Neural-network predictions for possibly hypothetical materials (not calculations):

| Crystal | Space group | System | Method | Remark | Result |
|---|---|---|---|---|---|
| W (wolfram) | - | dilute Ga impurity | ML-r2SCAN | - | impurity solution energy relative to its pure element 0.75 eV |
| a-Mg0.9Si0.1O1.1/GaN | - | - | ML-r2SCAN with hybrid band edges | a learned potential made the glass; this method failed a lab check | ΔEc (Mg0.9Si0.1O1.1 minus GaN) 1.38 eV |
| HfSnTe3 | Pnma | - | ML-r2SCAN+rVV10 | - | rigidity modulus 13.5 GPa |
| single-layer phosphorene contacted by Ir (111) | - | - | ML-r2SCAN+rVV10 | - | unrelaxed separation energy per unit area 3.42 J/m2 |
| Re (0001)/KBr (110) (rock salt type) | - | - | ML-r2SCAN+rVV10 with HSE06 band edges | - | Schottky barrier height for electrons 2.06 eV |
| La3Sc7Ni4 | C2/m | - | ML-r2SCAN | - | predicted bandgap 0.00 eV |
| Ca8La(1 0 0) surface | I4/mmm | - | ML-r2SCAN | - | vacuum work function 2.77 eV |
| Mg2CdSe3 | Cc | Fe on Mg's site | ML-HSE06 | further charges may be stable | (0/+) donor level above the valence band 0.79 eV |